Neural-network predictions for known or invented materials (not simulated directly):

Formula & Method & Remark & Hole barrier from the first layer into the second layer [eV] \\
\hline
AlP/Zn₀.₈₇₅Cd₀.₁₂₅S₀.₅Se₀.₃₇₅Te₀.₁₂₅ (substrate: GaAs(001)) & ML-HSE06 with spin–orbit coupling & this method failed a lab check & 0.0 \\